Approximate values: calculated results with some random noise added.

Within the approximate r²SCAN approximation, the ε(0/1+) − E_v for the silicon–scandium complex (SiC–ScSi) in 4H-carborundum takes the value about -0.24 eV.
We consider Rh with vanadium in solid solution (800 K), for which the approximate r²SCAN most negative segregation energy is about -0.49 eV.
The short answer is that the approximate r²SCAN most negative segregation energy for Ga in Ti at 750 K is -0.01 eV.
Approximate r2SCAN+rVV10 with HSE06 band edges predicts the band offset VBM(film) − VBM(substrate) for monoclinic HfO2(11-1) deposited on monoclinic La2SiO5(010) to be 0.0 eV.
The approximate r²SCAN number for the metastable ε(2−/1−) − E_v of Ca on Hf's site next to S on O's site in monoclinic HfO2 (P21/c) is about 0.97 eV.
For the ΔE_seg per defect of the Ru (11-22) GB + O interstitial (site #3), approximate r2SCAN (VASP, on a learned potential's structure, cutoff ev: 450, mesh ang: 32, semicore: True) yields about -0.6 eV.
In approximate r²SCAN, the ε(5−/3−) − E_v associated with Hf on Si's site next to P on Si's site in beta-Si3N4 (P63/m) (remark: some electrons of Hf_Si–P_Si(-5) may be the host's own; Hf_Si–P_Si(-5) may not be converged) is about 4.8 eV.
With approximate r2SCAN (VASP, relaxed), the dopant segregation energy referenced to the bulk for S for Ge in plane 1 (site 3, with 1 Ti and 3 Ge as neighbours) at a contact of amorphous Ti0.50Ge0.50 on Ge, sample 3 is -1.91 eV.
As for Pd with Ru in solid solution (800 K), the most negative segregation energy with approximate r²SCAN comes out at about -0.28 eV.
Our approximate r²SCAN estimate of the ΔE_seg (In0.5Al0.5As bulk → interface) for cadmium incorporated on aluminum, gallium or indium sites at the interface between In0.5Al0.5As and the In0.5Ga0.5As(001) substrate (1.44·10¹⁴ at./cm²) is about -0.07 eV.
The approximate r2SCAN (VASP, relaxed) functional places the change in n-type Schottky barrier height for sample 3 of the contact of amorphous Ti0.33Si0.67 on silicon with Si replaced by Al at plane 2, site 1 (4 Si neighbours) at about 0.31 eV.
The lowest calculated energy vs. the NN pair (charge +3, separation 4.87 Å) obtained with approximate r²SCAN for the vacancy–niobium complex (VO–NbHf) in monoclinic hafnium(IV) oxide (#14) is about -0.06 eV.
